Fe7NiAs4 in Pm / ML-r²SCAN / shear modulus: 46.1 GPa
V6Fe5O15 in R32 / ML-r2SCAN+U / shear modulus: 71 GPa